ML-r2SCAN meta-GGA predicts that MgHf$_2$N$_3$(116) (space group I4/mmm) has a work function φ of 2.08 eV. ML-HSE06 hybrid DFT gives BeCdSn2P4 (space group I-42m) an estimated energy gap of 1.38 eV. ML-r²SCAN+rVV10 gives amorphous Hf$_{0.38}$Mg$_{0.36}$Al$_{0.17}$Ti$_{0.09}$O$_{1.555}$ (remark: a learned potential made the glass) a Young's modulus of 139 GPa. ML-r²SCAN with HSE06 band edges predicts that a H vacancy defect in K$_3$Ge(OH)S$_3$·H$_2$O (space group P$\bar{1}$) (remark: further charges may be stable) has a charge-state transition level (−/0) referenced to the VBM of 1.27 eV. ML-r2SCAN meta-GGA gives Zr$_2$Ag$_4$Zn$_3$ (space group C2/m) a formation energy of -0.11 eV per atom. ML-r²SCAN+rVV10 gives amorphous Zn$_{0.39}$Zr$_{0.36}$Ta$_{0.25}$O$_{1.735}$ (remark: a learned potential made the glass) a Young's modulus of 111 GPa. ML-r2SCAN meta-GGA gives GaNb$_3$O$_9$ (space group Pmma) an estimated energy gap of 2.39 eV. ML-r2SCAN meta-GGA gives Ni$_2$In (space group Pnnm) an α$_V$/3 at 300 K of 14.1 ppm/°C. ML-r2SCAN meta-GGA gives Si(111) contacted by ScGa$_2$, with Sb segregated at the interface a specific interfacial energy of 0.68 J/m^2. ML-r2SCAN meta-GGA predicts that TbCo₁₂B₆ (space group R-3m) has a formation energy of -0.25 eV per atom. ML-RPBE predicts that LaAl$_2$Ge$_2$(10$\bar{1}$0) (space group P$\bar{3}$m1) has an E$_{ad}$ of C using RPBE of 3.08 eV. ML-r2SCAN meta-GGA gives amorphous As55Al27Sr18 oxynitride with 40% N (remark: a learned potential made the glass) an estimated gap with tail states of 2.72 eV.